According to ML-r²SCAN, a film of AuGa on O-terminated diamond(111) has a γ_int of -3.02 J/m².
At the ML-r²SCAN level, a film of ZrIr2 on AlP(110) shows a γ_int of 0.74 J/m².
According to ML-r²SCAN, a film of Nb3Rh on Ge(110) has a γ_int of 0.49 J/m².
According to ML-r²SCAN, a film of ZrNi on O-terminated diamond(100) has a γ_int of -5.59 J/m².